Estimates, from a fitted model

For each compound: ML-estimated bandgap [electron-volts]; ML-estimated mean atomic volume [Å³ per atom]; ML-estimated Young's modulus [gigapascals]
Fe7.52Ni0.48I2O11: 1.81, 13.75, 100
Li0.69Cu1.31ZnSnS4: 1.73, 20.3, 68
CdH4S2O9: 6.27, 10.57, 45
AlTlSe1.8O0.2: 2.06, 26.1, 36
RbGeNbS5: 1.82, 25.3, 39
Y4AlSbS9 (Aea2, #41): 2.22, 21.8, 77
EuSnO3: 2.22, 13.30, 210
Rb4PbI6 (R-3c, #167): 3.23, 46.2, 14
Ce3Si2Se8I: 2.11, 27.1, 57
Cs2.97Na0.03Sb: 1.37, 48.2, 14
ZrS1.9Te0.1: 1.39, 23.2, 60
ZnTe2O3: 2.84, 17.38, 59
Mn2Se4Sn: 1.25, 23.6, 59
AlTlO3: 2.81, 10.79, 220
Al0.48Ga1.26Fe0.2In0.06O3: 3.62, 10.28, 220
Sr2ZnNi2Se2O2 (I4/mmm, #139): 1.16, 16.78, 100
Cs2Li0.98Na0.02ScI6: 3.14, 40.8, 19
Cu2BrO3: 1.71, 14.89, 47
Zr2S(PS4)2: 2.40, 23.9, 35
Pr2MoS6: 1.52, 22.1, 71
Tl2Sn(AsO3)2 (P-3, #147): 2.94, 16.99, 50
SbBr: 1.12, 32.9, 20
AgAl0.6Cr0.4Te2: 0.73, 28.2, 41
Pt2S5: 1.04, 18.48, 90